Estimates, from a fitted model

For each compound: ML-estimated band gap [electron volts]; ML-estimated formation energy [eV/atom]; ML-estimated thermal conductivity [W/(cm K)]; ML-estimated modulus of rigidity [GPa]
Cs2Ba3(P2S7)2 is 3.6 -1.3 0.0084 10.8
Li2.4Cs0.6BS3 is 4.0 -1.2 0.0134 11.3
K2BiBr5O15 is 4.0 -0.43 0.0088 12.8
RbCd0.94Mn0.06CO3F is 4.7 -2.0 0.0170 24.2
Lu0.85Nd0.15VO4 is 3.7 -3.1 0.066 52
Ga0.93In1.07Se3 is 2.1 -0.72 0.0103 17.3
MnHf2(SN)2 is 2.1 -1.6 0.051 55
ZrAs25O39 is 3.8 -1.4 0.0207 15.0